ML estimates:

We ran ML-DFT-HSE06 on CdNiO12P4(001) in C2/c (from the bulk band edges) and found that its electron affinity is 4.0 eV.